Output of a DFT surrogate for materials that may not exist (not calculations):

compound; symmetry; system; method; remark; result
Zr7MoN8; Fm-3m; neutral Mo vacancy, Mo-rich; ML-r2SCAN; -; defect formation enthalpy ΔHf -0.2 eV
β-(In0.25Ga0.75)2O3/β-Al0.5Lu0.25Ga1.25O3 heterojunction on β-Al0.75Ga1.25O3(001); -; -; an ML model of a dielectric-dependent hybrid+SOC; this method failed a lab check; VBO (β-In0.5Ga1.5O3 relative to β-Al0.5Lu0.25Ga1.25O3) 0.1 eV
LaZn2; Fd-3m, cubic; -; ML-r2SCAN; -; bare plasma frequency ωpl 4.5 eV
BiNa3Sc2Se6; C2/m, monoclinic; -; ML-HSE06; -; estimated energy gap 2.7 eV
Ca5GeHgO8; Pbcn, orthorhombic; -; ML-HSE06 with spin-orbit coupling where it matters, over all directions; -; effective mass of electrons 0.5 m_e
P-6m2 LiPd(0001) on P-43m Cu3WS4(110); -; -; ML-r2SCAN+rVV10 with HSE06 band edges; this method failed a lab check; n-type barrier height 0.6 eV
P4/mbm Nb3B2(100) on Fm-3m KF(100); -; -; ML-r2SCAN+rVV10 with HSE06 band edges; this method failed a lab check; n-type barrier height 1.3 eV
B2La; P6/mmm, hexagonal; (10-11) slab; ML-r2SCAN+rVV10; -; vacuum work function 2.6 eV
amorphous Zn46Si26Sn18W10 oxide; -; -; ML-r2SCAN+rVV10; a learned potential made the glass; density ρ 5.1 g/cm3
SrF2 (strontium fluoride); Pa-3, cubic; T = 300 K; ML-r2SCAN+U; -; lattice contribution to thermal conductivity in the isotopically pure limit 4 W/(m K)
Mg2O6TaV; R3, rhombohedral; T = 300 K; ML-r2SCAN+U; -; lattice contribution to thermal conductivity in the isotopically pure limit 7 W/(m K)
AgAuBi2Rb4; C2/m, monoclinic; -; ML-HSE06; -; estimated energy gap 1.5 eV
Ga21Ge4Hf8Rh28Se3; P4/mmm, tetragonal; -; ML-r2SCAN; -; estimated energy gap 0.0 eV
film of YRh2(110) on Cu2SiS3(010); -; -; ML-r2SCAN+rVV10 with HSE06 band edges; this method failed a lab check; n-type barrier height 1.4 eV
Ba2HfIn9; P4/mmm; Hf and Ba on each other's sites, charge: 0; ML-r2SCAN; -; close anti-site pair energy 1.2 eV
Cu(IO3)2; P21; -; ML-r2SCAN; without LO-TO splitting; highest Γ-point phonon frequency 801 cm^-1